# Approximate values from a learned model for materials that may not exist (not simulated directly)

With ML-DFT-r2SCAN, we obtain for HfTaGaC in P2 an E_coh per atom of 6.92 eV per atom.